Sc6GeHf5 in C2/m, no. 12
functional: ML-DFT (r2SCAN)
Im ε_inter at ħω = 5 eV: 7.10

intermetallic Zr2Cu3In4 in Cmce, no. 64
functional: ML-DFT (r2SCAN)
Im ε_inter at ħω = 5 eV: 10.1

platinum palladium selenide PtPdSe3 in P2_1/m, no. 11
functional: ML-DFT (r2SCAN)
Im ε_inter at ħω = 5 eV: 5.62

Ti5Si3Sn2MoRu in P31m, no. 157
functional: ML-DFT (r2SCAN)
Im ε_inter at ħω = 5 eV: 11.6

intermetallic Ti9Mo3Al4 in Cmce, no. 64
functional: ML-DFT (r2SCAN)
Im ε_inter at ħω = 5 eV: 8.5

yttrium magnesium indium germanide YMgInGe2 in P3m1, no. 156
functional: ML-DFT (r2SCAN)
Im ε_inter at ħω = 5 eV: 8.8

intermetallic Ba3Ca2Au4Zn2 in P-3m1, no. 164
functional: ML-DFT (r2SCAN)
Im ε_inter at ħω = 5 eV: 4.81

intermetallic NdYSc4 in Cmcm, no. 63
functional: ML-DFT (r2SCAN)
Im ε_inter at ħω = 5 eV: 4.30